Within ML-DFT-r2SCAN, HfPdTe (P4/nmm) is found to have a ρ(300 K) of 59 μΩ cm.
Within ML-DFT-r2SCAN, Ba2Au4AlFe3 (P-4m2) is found to have a Drude plasma frequency of 2.59 eV.
Chlorine replacing oxygen in Ca2(Se2O5)(SeO3) (P-1) was studied in ML-DFT-HSE06 (remark: further charges may be stable), where its charge-state transition level (0/-) referenced to the VBM equals 2.95 eV.
Within an ML model of the study of adsorption in HSE06 (starting from r²SCAN's structures), ScAgGa(103) surface (Imm2) is found to have an oxygen adsorption energy calculated with the HSE06 hybrid functional of -2.19 eV.
Within ML-DFT-r2SCAN, Co3Zn (Fm-3m) is found to have a modulus of elasticity in shear of 69 GPa.
barium nickel tungstate(001) surface (C2/m) (from the bulk band edges) was studied in ML-r²SCAN+U, where its VBM depth below vacuum equals 4.67 eV.
the β-(Al0.75In0.25)2O3/β-(Al0.375Ga0.625)2O3 heterojunction on a (010) β-Al0.25In0.25Ga1.5O3 substrate was studied in an ML model of a dielectric-dependent hybrid + SOC (remark: this method failed a lab check), where its valence band step from β-Al0.75Ga1.25O3 to β-Al1.5In0.5O3 equals -0.29 eV.
Within ML-RPBE, the (10-14) surface of PtB2 (R-3m) is found to have a DFT-RPBE adsorption energy E_ads of N of -0.14 eV.
The (20-3) surface of LaTeSO6 (C2/m) was studied in ML-DFT-r2SCAN, where its surface formation energy equals 0.35 J/m2.
NaH2PO4·2H2O (P212121) was studied in ML-DFT-HSE06, where its predicted band-gap energy equals 7.37 eV.
Within ML-r²SCAN and r²SCAN+rVV10, ordered ZnSnAs0.5Sb1.5 (C2) is found to have an ion-clamped dielectric constant of 17.4.
Within ML-r²SCAN on a learned potential's paths, selenium diffusing interstitially in HgCu4Se5 (R3m) (path: the easiest) is found to have a migration energy barrier of 0.37 eV.
Within ML-DFT-r2SCAN, CdSiP2 (Immm) is found to have an ε_elec from r2SCAN of 10.1.
Within ML-r²SCAN+rVV10, Cr4Co15Ag4Te8W (Cm) is found to have a bulk modulus K of 75 GPa.
a Ni2Ge contact on α-Ga2O3(11-20) was studied in ML-r²SCAN with HSE06 band edges (remark: this method failed a lab check), where its electron Schottky barrier equals 0.91 eV.
amorphous In71Sn16Zn13 oxide was studied in ML-r²SCAN+rVV10 (remark: a learned potential made the glass), where its formation energy E_f equals -1.75 eV atom⁻¹.
Within ML-r²SCAN with HSE06 band edges, strontium replacing rubidium in Cs7Rb7Ho3ScO20 (P-62m) (Δμ at the growth limit of lowest defect ΔH_f) (remark: further charges may be stable) is found to have a formation energy with the Fermi level at midgap of 0.36 eV.
SbFe(111) surface (F-43m) was studied in an ML model of the study of adsorption in HSE06 (starting from r²SCAN's structures), where its hydrogen adsorption energy calculated with the HSE06 hybrid functional equals -0.27 eV.
Within ML-r²SCAN+rVV10, amorphous Sr74Ge26 oxide (remark: a learned potential made the glass) is found to have a formation energy E_f of -2.78 eV atom⁻¹.
Zr3Zn2O(211) surface (P4_132) was studied in ML-DFT-r2SCAN, where its workfunction equals 3.47 eV.
Within ML-r²SCAN+rVV10, bilayer TiOCl (remark: this method failed a lab check) is found to have an interfacial work of separation of 0.223 J/m2.
Within ML-r²SCAN with HSE06 band edges, the oxygen vacancy in lutetium niobate (P2/c) (Δμ at the growth limit of lowest defect ΔH_f) (remark: further charges may be stable) is found to have a formation energy with the Fermi level at midgap of -0.54 eV.
Rh(001) on a V-terminated aluminium diboride-structured VB2(0001) substrate was studied in ML-r²SCAN+rVV10 (remark: this method failed a lab check), where its ideal work of separation (W_sep) equals 6.32 J/m2.
The (001) surface of Cu3V2O8 (P-1) (from the bulk band edges) was studied in ML-DFT-HSE06, where its VBM depth below vacuum equals 7.93 eV.